* Cd0.875Zn0.125Se/InP heterostructure (substrate: GaAs(001)): ML-HSE06 + SOC (remark: this method failed a lab check) electron barrier from the first layer into the second 0.38 eV